Machine-learning estimates, not calculations

[estimated r²SCAN+rVV10] face-centered cubic Pd(100)/inverse perovskite Ti3AlN(100) interface: work per unit area to separate the interface into two free surfaces = 4.62 J/m²
[estimated r²SCAN+rVV10] CaCu5-type ThIr5(0001)/cubic perovskite RbCaF3(100) interface (remark: this method failed a lab check: work of separation): work per unit area to separate the interface into two free surfaces = 0.91 J/m²
[estimated r²SCAN+rVV10] face-centered cubic Pt(111)/monoclinic TaSb2(001) interface: work per unit area to separate the interface into two free surfaces = 4.46 J/m²
[estimated r²SCAN+rVV10] cubic KCl(100)/cubic Xe(110) interface: work per unit area to separate the interface into two free surfaces = 0.1 J/m²
[estimated r²SCAN+rVV10] Pm-3m CoAl(110) on Pm-3m ScAl3(111): work per unit area to separate the interface into two free surfaces = 3.26 J/m²
[estimated r²SCAN+rVV10] face-centered cubic Rh(111)/hexagonal Nb5N6(10-12) interface: work per unit area to separate the interface into two free surfaces = 3.06 J/m²
[estimated r²SCAN+rVV10] P63mc Ru7B3(11-20) on Fm-3m KBr(110) (remark: this method failed a lab check: work of separation): work per unit area to separate the interface into two free surfaces = 0.79 J/m²
[estimated r²SCAN+rVV10] hexagonal Nb2AlC(0001)/hexagonal SrTa4O11(11-20) interface (remark: this method failed a lab check: work of separation): work per unit area to separate the interface into two free surfaces = 2.18 J/m²
[estimated r²SCAN+rVV10] Pm-3m MgAu(110) on P213 CoSi(110): work per unit area to separate the interface into two free surfaces = 2.37 J/m²
[estimated r²SCAN+rVV10] cubic ThN(100)/tetragonal MnF2(100) interface (remark: this method failed a lab check: work of separation): work per unit area to separate the interface into two free surfaces = 1.7 J/m²
[estimated r²SCAN+rVV10] Pm-3m MgAg(111) on Fd-3m Si(100) (remark: this method failed a lab check: work of separation): work per unit area to separate the interface into two free surfaces = 1.98 J/m²
[estimated r²SCAN+rVV10] P63/mmc Ta2AlC(0001) on Pm-3m MgAg(110): work per unit area to separate the interface into two free surfaces = 3.43 J/m²
[estimated r²SCAN+rVV10] B2 LiTl(100)/orthorhombic SrBi2Ta2O9(100) interface (remark: this method failed a lab check: work of separation): work per unit area to separate the interface into two free surfaces = 1.72 J/m²
[estimated r²SCAN+rVV10] face-centered cubic Al(110)/rhombohedral MgCN2(11-20) interface (remark: this method failed a lab check: work of separation): work per unit area to separate the interface into two free surfaces = 0.63 J/m²
[estimated r²SCAN+rVV10] Cmcm FeAl6(100) on P6/mmm ScB2(10-11): work per unit area to separate the interface into two free surfaces = 2.63 J/m²
[estimated r²SCAN+rVV10] monoclinic Hf2Te(001)/cubic LaPt2(110) interface: work per unit area to separate the interface into two free surfaces = 1.91 J/m²
[estimated r²SCAN+rVV10] Sc(0001)/CoSi(110) interface (remark: this method has passed no lab check, and failed one on pairs that react): reversible work per unit area to separate the interface into two free surfaces = 3.63 J/m²
[estimated r²SCAN+rVV10] cubic NbC(100)/hexagonal Tm(0001) interface: work per unit area to separate the interface into two free surfaces = 3.02 J/m²
[estimated r²SCAN+rVV10] hexagonal Hf5Si3(0001)/1T-PtTe2(0001) interface: work per unit area to separate the interface into two free surfaces = 2.19 J/m²
[estimated r²SCAN+rVV10] hexagonal Ru(10-11)/rhombohedral Ni3S2(10-11) interface: work per unit area to separate the interface into two free surfaces = 3.18 J/m²
[estimated r²SCAN+rVV10] hexagonal ScB2(10-11)/cubic ZrMo2(111) interface: work per unit area to separate the interface into two free surfaces = 4.55 J/m²
[estimated r²SCAN+rVV10] face-centered cubic Au(100)/cubic K2Se(110) interface (remark: this method failed a lab check: work of separation): work per unit area to separate the interface into two free surfaces = 0.9 J/m²
[estimated r²SCAN+rVV10] B2 NdZn(110)/A15 W(110) interface: work per unit area to separate the interface into two free surfaces = 3.61 J/m²
[estimated r²SCAN+rVV10] P4/mmm Sr2Nb5O9(001) on Cmcm Hf3AlN(021): work per unit area to separate the interface into two free surfaces = 2.35 J/m²
[estimated r²SCAN+rVV10] trigonal Sc2C(0001)/bct In(001) interface: work per unit area to separate the interface into two free surfaces = 2.3 J/m²
[estimated r²SCAN+rVV10] L12 VRh3(100)/rhombohedral Sb(0001) interface: work per unit area to separate the interface into two free surfaces = 2.49 J/m²
[estimated r²SCAN+rVV10] orthorhombic IrGe(101)/orthorhombic MgB4(100) interface (remark: this method failed a lab check: work of separation): work per unit area to separate the interface into two free surfaces = 2.18 J/m²
[estimated r²SCAN+rVV10] cubic TiPtGe(100)/tetragonal TlInSe2(211) interface: work per unit area to separate the interface into two free surfaces = 1.3 J/m²
[estimated r²SCAN+rVV10] Sr(111) on Ti-ended Ti3AlC2(0001) (312 MAX structure) (remark: this method has passed no lab check, and failed one on pairs that react): reversible work per unit area to separate the interface into two free surfaces = 1.79 J/m²
[estimated r²SCAN+rVV10] cubic LaPb3(100)/cubic antiperovskite Ca3PN(100) interface (remark: this method failed a lab check: work of separation): work per unit area to separate the interface into two free surfaces = 1.24 J/m²
[estimated r²SCAN+rVV10] rhombohedral Ti2O3(01-12)/γ-Ni(110) interface: work per unit area to separate the interface into two free surfaces = 3.17 J/m²
[estimated r²SCAN+rVV10] I4/mcm TiSb2(112) on Cmcm CrB(021): work per unit area to separate the interface into two free surfaces = 3.9 J/m²